Estimates, from a fitted model

# ML-estimated effective electron mass [m0]; ML-estimated elastic modulus [GPa]
BeSnAs2 = 0.28, 103
CaZn6AgAs5 (calcium zinc silver arsenide) = 0.15, 86
BeGe2H6Se8 = 0.71, 24.0
BrSbSn = 0.27, 33.3
K0.9Na0.1HgSb (potassium sodium mercury antimonide) = 0.072, 30.5
Ba2ErS6Se2Y3 = 0.55, 81
NbSbSe4 = 0.73, 44.6
Er4BaCr2NiO11 = 2.1, 216